Rough figures, taken from calculations and perturbed at random.

For GeI2 on PtSe2 (remark: this method failed a lab check: barrier for holes), the valence band lineup (bottom layer measured from the top layer) at the approximate r²SCAN+rVV10 with HSE06 band edges level of theory is about 0.8 eV.
We consider ZrSSe on PtSeS (remark: this method failed a lab check: barrier for holes), for which the approximate r²SCAN+rVV10 with HSE06 band edges valence band lineup (bottom layer measured from the top layer) is about -0.3 eV.
Approximate r²SCAN+rVV10 with HSE06 band edges puts the valence band lineup (bottom layer measured from the top layer) for PbO/PtSe2 bilayer (remark: this method failed a lab check: barrier for holes) at 0.6 eV.
Checked the approximate r²SCAN+rVV10 with HSE06 band edges valence band lineup (bottom layer measured from the top layer) for arsenene/MoSi2N4 bilayer (remark: this method failed a lab check: barrier for holes) and got -0.45 eV.
For W0.5Mo0.5S2/WTe2 bilayer (remark: this method failed a lab check: barrier for holes), the approximate r²SCAN+rVV10 with HSE06 band edges valence band lineup (bottom layer measured from the top layer) is about 1.47 eV.
Result for W0.5Mo0.5Te2/MoTeS bilayer (remark: this method failed a lab check: barrier for holes), approximate r²SCAN+rVV10 with HSE06 band edges level, valence band lineup (bottom layer measured from the top layer): -1.2 eV.
